Estimates for ideal, clean interfaces

- P63/mcm Hf5Ge3(0001) on P63/mcm Sc5Si3(0001): ML-predicted r²SCAN+rVV10 work of separation 3.47 J m-2
- cubic ZrMo2(111) on top of cubic CaTe(100): ML-predicted r²SCAN+rVV10 (remark: this method failed a lab check: work of separation) work of separation 1.55 J m-2
- C15 MgCu2(111) on top of trigonal Ta2C(0001): ML-predicted r²SCAN+rVV10 work of separation 4.18 J m-2
- Fd-3m LaNi2(110) on Cmcm TiSi2(010): ML-predicted r²SCAN+rVV10 work of separation 3.58 J m-2
- rhombohedral Ga2O3(0001) on top of hexagonal SrIn2P2(0001): ML-predicted r²SCAN+rVV10 work of separation 1.25 J m-2
- α-Pt2Si(101) on top of monoclinic Ta2Te3(20-1): ML-predicted r²SCAN+rVV10 work of separation 0.94 J m-2
- Pbcn V2C(110) on P63/mmc V2AlC(0001): ML-predicted r²SCAN+rVV10 work of separation 4.89 J m-2
- β′-TaRu(110) on top of rhombohedral Ti5Al2C3(0001): ML-predicted r²SCAN+rVV10 work of separation 5 J m-2
- Fd-3m SrPd2(111) on I-42m Cu2HgGeS4(103): ML-predicted r²SCAN+rVV10 (remark: this method failed a lab check: work of separation) work of separation 1.9 J m-2
- R-3m Sb(0001) on Pm-3m YAg(111): ML-predicted r²SCAN+rVV10 work of separation 2.19 J m-2
- α2-Ti3Al(10-10) on top of orthorhombic PtGe(001): ML-predicted r²SCAN+rVV10 work of separation 3.58 J m-2
- pyrochlore Bi2Ir2O7(100) on top of fcc Pb(100): ML-predicted r²SCAN+rVV10 work of separation 1.24 J m-2